Machine-learning estimates, not calculations

estimated r²SCAN gives vacancy-assisted diffusion of substitutional tungsten on carbon sites in 4H-SiC (P6₃mc) (2+ charge state) a migration barrier of 5.36 eV.
surrogate r²SCAN predicts that Be migration by the interstitial mechanism in WSe2 (P63/mmc) (bulk 2H, charge +2) has a migration barrier of 0.84 eV.
ML-HSE gives vacancy-assisted diffusion of substitutional bromine on oxygen sites in corundum Al₂O₃ (R3̄c) (1- charge state) a migration barrier of 5.13 eV.
ML-estimated r²SCAN gives vacancy-assisted diffusion of substitutional sulfur on oxygen sites in zircon-type ZrSiO₄ (I4₁/amd) (2+ charge state) a migration barrier of 2.34 eV.
ML-estimated r²SCAN predicts that Teᵢ migration in GaN (2+ charge state) has a migration barrier of 1.24 eV.
ML-r²SCAN predicts that Pdᵢ migration in rhombohedral LaAlO₃ (R3̄c) (1+ charge state) has a migration barrier of 1.72 eV.
ML-estimated r²SCAN gives vacancy-assisted diffusion of substitutional boron on scandium sites in bixbyite Sc₂O₃ (Ia3̄) (3- charge state) a migration barrier of 2.04 eV.
ML-predicted r²SCAN gives Ta migration by the vacancy mechanism in TiO2 (P42/mnm) (rutile, on Ti's site, paired with a vacancy of Ti, charge -3) a migration barrier of 2.43 eV.
ML-estimated r²SCAN gives Wᵢ migration in GaAs (2+ charge state) a migration barrier of 1.33 eV.
ML-predicted HSE gives vacancy-assisted diffusion of substitutional manganese on boron sites in zinc-blende BAs (F4̄3m) (neutral charge state) a migration barrier of 3.8 eV.
ML-estimated HSE gives vacancy-assisted diffusion of substitutional bromine on phosphorus sites in GaP (3+ charge state) a migration barrier of 2.71 eV.
ML-estimated r²SCAN gives Ga migration by the interstitial mechanism in BeO (P63mc) (wurtzite, charge -1) a migration barrier of 1.05 eV.
surrogate r²SCAN predicts that Auᵢ migration in orthorhombic YF₃ (Pnma) (1- charge state) has a migration barrier of 1 eV.
surrogate HSE gives Laᵢ migration in fluorite-type CaF₂ (Fm3̄m) (3+ charge state) a migration barrier of 3.03 eV.
surrogate HSE predicts that Pᵢ migration in bixbyite Y₂O₃ (Ia3̄) (5+ charge state) has a migration barrier of 2.76 eV.
ML-predicted HSE gives Asᵢ migration in monoclinic HfO₂ (P2₁/c) (5+ charge state) a migration barrier of 2.94 eV.
ML-predicted HSE predicts that Taᵢ migration in rhombohedral YOF (R3̄m) (5+ charge state) has a migration barrier of 2.73 eV.